Crystal & Symmetry & System & Theory & Remark & Result \\
\hline
LaGe on Ge(001) & - & - & ML-r2SCAN with HSE06 band edges & this method failed a lab check & Φ$_{Bn}$ 0.40 eV \\
Sr2AlO3Br & P21/c & - & ML-HSE06 & - & predicted electronic band gap 5.37 eV \\
(001) Ba$_3$GaPSb$_2$ surface & No. 64 & - & ML-r2SCAN+rVV10 & - & ionisation energy 3.18 eV \\
LiPd$_6$Te & No. 139 & - & ML-r2SCAN & - & E$_{form}$ -0.28 eV/atom \\
TiN(001) on a delafossite-structured PtCoO$_2$(01−12) substrate & - & - & ML-r2SCAN+rVV10 & this method failed a lab check & work of separation W$_{sep}$ 2.16 J/m2 \\
SrMn3O6 & Cc & - & ML-r2SCAN & - & CBM effective mass 4.6 m₀ \\
Ga$_3$In$_2$NS$_6$ & No. 44 & - & ML-r2SCAN & - & lattice contribution to the thermal conductivity at 300 K (directional average, single isotope per element, r2SCAN + BTE) 7.1 W m⁻¹ K⁻¹ \\
(010) IrZn$_6$ surface & No. 65 & - & ML-r2SCAN & - & work function Φ 4.12 eV \\
BiCa$_2$F & No. 14 & interstitial Cu & ML-r2SCAN+rVV10 with HSE06 band edges & further charges may be stable & ε(0/1-) − E$_v$ 1.24 eV \\
Mg(0001)/ML GeS contact & - & - & ML-r2SCAN+rVV10 & - & work of separation without relaxation 0.69 J/m2 \\
Ag4Te11Se3S & Cmmm & (010) surface & ML-r2SCAN & - & work function Φ 4.92 eV \\
CuCoS2 & P21/m & - & ML-r2SCAN & - & effective mass of holes 1.54 m₀ \\